# Neural-network predictions for possibly hypothetical materials (not calculations)

With ML-r2SCAN+rVV10 on a learned potential's paths, we obtain for Mg migration by the vacancy mechanism in Mg2CdTeS2 (space group Cmc21) (charge: 2, path: the easiest) an activation barrier for hopping of 0.71 eV.
Calculations on V_Ca migration in MgCa3Te4 (space group P-43m, no. 215) (ion charge: 2, path: the easiest) with ML-HSE06 on a learned potential's paths yield an activation barrier for hopping of 0.56 eV.
With ML-r2SCAN+rVV10 on a learned potential's paths, we obtain for Y migration by the vacancy mechanism in Y2Te3 (space group Fddd) (charge: 3, path: the easiest) an activation barrier for hopping of 1.31 eV.
With ML-r2SCAN+U on a learned potential's paths, we obtain for F_i migration in Ni(AsF6)2 (space group P-1, no. 2) (ion charge: -1, path: the easiest) an activation barrier for hopping of 0.33 eV.
Calculations on Rb_i migration in Cs3RbAu4 (space group Pm-3m, no. 221) (ion charge: 2, path: the easiest) with ML-HSE06 on a learned potential's paths yield an activation barrier for hopping of 0.26 eV.
Calculations on Tl migration by the vacancy mechanism in Tl6GeTeO9 (space group P1) (charge: 3, path: the easiest) with ML-r2SCAN+rVV10 on a learned potential's paths yield an activation barrier for hopping of 0.53 eV.
Calculations on O migration by the vacancy mechanism in InMoSbO6 (space group P42nm) (charge: -2, path: the easiest) with ML-HSE06 on a learned potential's paths yield an activation barrier for hopping of 1.06 eV.
With ML-r2SCAN on a learned potential's paths, we obtain for Cr migration by the interstitial mechanism in CuCrHfS4 (space group Imma) (charge: 3, path: the easiest) an activation barrier for hopping of 1.09 eV.
With ML-r2SCAN on a learned potential's paths, we obtain for Ga_i migration in HfWGa (space group P-62m, no. 189) (path: the easiest) an activation barrier for hopping of 0.51 eV.
Calculations on V_Te migration in magnesium telluride (space group F-43m, no. 216) (ion charge: -2, path: the easiest) with ML-HSE06 on a learned potential's paths yield an activation barrier for hopping of 1.33 eV.
With ML-r2SCAN on a learned potential's paths, we obtain for V_F migration in Sr3La(CN2)2F5 (space group Cm, no. 8) (ion charge: -1, path: the easiest) an activation barrier for hopping of 0.65 eV.
With ML-HSE06 on a learned potential's paths, we obtain for Ca_i migration in CaTe2 (space group I4/mcm, no. 140) (ion charge: 2, path: the easiest) an activation barrier for hopping of 0.20 eV.
With ML-r2SCAN on a learned potential's paths, we obtain for V_Gd migration in GGG (space group Ia-3d, no. 230) (ion charge: 3, path: the easiest) an activation barrier for hopping of 2.99 eV.
With ML-r2SCAN on a learned potential's paths, we obtain for S_i migration in Y4GaThS4 (space group I4/m, no. 87) (path: the easiest) an activation barrier for hopping of 1.14 eV.
Calculations on Ba migration by the vacancy mechanism in Ba2C (space group Fm-3m) (charge: 2, path: the easiest) with ML-HSE06 on a learned potential's paths yield an activation barrier for hopping of 0.39 eV.
Calculations on Mn migration by the interstitial mechanism in Mn2SiGeO6 (space group Pm) (charge: 2, path: the easiest) with ML-r2SCAN+U on a learned potential's paths yield an activation barrier for hopping of 1.13 eV.